Machine-learning estimates, not calculations

formula, theory, remark, work of interfacial separation [J/m^2]
Fm-3m CaS(100)/F-43m GaSb(100), estimated r2SCAN+rVV10, -, 0.4
P6_3/mmc Ti(0001)/Pnnm OsAs2(101), estimated r2SCAN+rVV10, this method failed a lab check: work of separation, 4.5
I4_1/amd Sn(101)/P3_121 Te(10-10), estimated r2SCAN+rVV10, this method failed a lab check: work of separation, 0.5
P-3m1 CaMg2N2(0001)/P6_3mc GaN(0001)B, estimated r2SCAN+rVV10, -, 2.5
P4/nmm BiOCl(001)/P2_1/c Ca3WO6(10-1), estimated r2SCAN+rVV10, -, 0.7
P4/mmm Sr2Nb5O9(001) on Pnma Li3PO4(101), estimated r2SCAN+rVV10, this method failed a lab check: work of separation, 1.2
Fd-3m LaMg2(100)/Cmcm DyCl3(001), estimated r2SCAN+rVV10, this method failed a lab check: work of separation, 1.2
P6_3/mmc Zr3Al3C5(0001)/Pmmn Cu3Al(100), estimated r2SCAN+rVV10, -, 2.5
Cmcm TaB(010)/Fm-3m LaSb(100), estimated r2SCAN+rVV10, -, 3.1
Fmmm Cs2P3(001)/I4/mcm BaTe2(112), estimated r2SCAN+rVV10, -, 0.3
P4/nmm Ta2Se(001)/P6_3/mmc NiSb(10-10), estimated r2SCAN+rVV10, -, 0.4
P6_3/mmc Tm(10-10)/P2_1/c MoO2(10-1), estimated r2SCAN+rVV10, -, 4
Fm-3m Au(110)/Cmcm Zr3AlN(021), estimated r2SCAN+rVV10, -, 3.7
P6_3/mmc ZrNi3(10-10)/Fd-3m Si(100), estimated r2SCAN+rVV10, this method failed a lab check: work of separation, 3.4
Pm-3m ScAl3(110) on Fd-3m MgCu2(110), estimated r2SCAN+rVV10, -, 3.2
P63/mmc Tm(0001) on P63/mmc Ho(0001), estimated r2SCAN+rVV10, -, 2.5
Pm-3m AuZn(100)/Pa-3 PdAs2(100), estimated r2SCAN+rVV10, -, 2.2
Fm-3m Rb2Te(111)/Fm-3m Rb2PtCl6(111), estimated r2SCAN+rVV10, -, 0.3
Pnma YAlO3(110)/Pmc2_1 AlGaN2(010) [wurtzite (10-10)], estimated r2SCAN+rVV10, -, 1.8
C2/m CuAl(10-1)/Pm-3m HoTl(110), estimated r2SCAN+rVV10, -, 2.3
Fm-3m Pb(110)/P-4m2 InGaP2(100) [zincblende (110)], estimated r2SCAN+rVV10, this method failed a lab check: work of separation, 0.8
P6/mmm YCu5(0001)/P-62m CaAgAs(10-10), estimated r2SCAN+rVV10, this method failed a lab check: work of separation, 2.4
P-62m Pd2Si(10-10)/I4/mcm Hf2Si(101), estimated r2SCAN+rVV10, -, 3.9
Im-3m Li(100)/Fm-3m SrF2(111), estimated r2SCAN+rVV10, this method failed a lab check: work of separation, 0.6